Estimated by a model fitted to DFT

At the surrogate r2SCAN+rVV10 level, Fm-3m AgBr(100) on Fd-3m Ge(110) shows a work of separation of 0.89 J/m².
According to surrogate r2SCAN+rVV10, Fm-3m Ag(110) on P6/mmm YbSi2(11-20) has a work of separation of 1.72 J/m².
At the surrogate r2SCAN+rVV10 level, a bcc sodium(100)/orthorhombic antimony selenide (101) junction (remark: this method failed a lab check: work of separation) shows a work of separation of 0.91 J/m².
At the surrogate r2SCAN+rVV10 level, a cubic MgAg(111)/cubic LuMg(111) junction shows a work of separation of 2.52 J/m².
At the surrogate r2SCAN+rVV10 level, R-3m KPrTe2(10-14) on P63/mmc BaNiO3(11-20) shows a work of separation of 1.2 J/m².
According to surrogate r2SCAN+rVV10, the CuPd(110)–Nb-terminated niobium diboride (0001) interface (remark: this method has passed no lab check, and failed one on pairs that react) has a work of separation of 4.76 J/m².
According to surrogate r2SCAN+rVV10, an orthorhombic palladium monogermanide (011)/orthorhombic platinum silicide (100) junction has a work of separation of 2.82 J/m².
At the surrogate r2SCAN+rVV10 level, a cubic BaMoO3(100)/B20 PdGa(100) junction shows a work of separation of 1.43 J/m².
According to surrogate r2SCAN+rVV10, Cmcm Pd3S(001) on Pm-3m LaAlO3(110) (remark: this method failed a lab check: work of separation) has a work of separation of 1.23 J/m².
According to surrogate r2SCAN+rVV10, a bcc lithium(110)/tetragonal tin dioxide (100) junction (remark: this method failed a lab check: work of separation) has a work of separation of 2.96 J/m².
According to surrogate r2SCAN+rVV10, a hexagonal scandium oxysulfide (0001)/orthorhombic lanthanum yttrium oxide (100) junction has a work of separation of 1.3 J/m².
At the surrogate r2SCAN+rVV10 level, an α-Ti3AlC2(0001)/tetragonal Ba2TiSi2O8(110) junction (remark: this method failed a lab check: work of separation) shows a work of separation of 2.35 J/m².
According to surrogate r2SCAN+rVV10, R-3m CuRhO2(10-14) on F-43m SiGe(110) has a work of separation of 2.71 J/m².
According to surrogate r2SCAN+rVV10, an orthorhombic CaTi2O4(001)/rhombohedral aluminum carbide (0001) junction (remark: this method failed a lab check: work of separation) has a work of separation of 1.62 J/m².
At the surrogate r2SCAN+rVV10 level, a rutile ruthenium dioxide (101)/cubic zirconium nitride (100) junction shows a work of separation of 3.11 J/m².
At the surrogate r2SCAN+rVV10 level, a NaCl-type neodymium monosulfide (100)/rhombohedral PdCoO2(01-15) junction shows a work of separation of 2.81 J/m².